Estimated by a model fitted to DFT

| compound | system | theory | remark | transition level above valence band (+3/+2) [eV] |
|---|---|---|---|---|
| monoclinic HfO2 | Nb on Hf's site next to W on Hf's site | ML-estimated HSE06 | shallow levels aren't counted | 2.67 |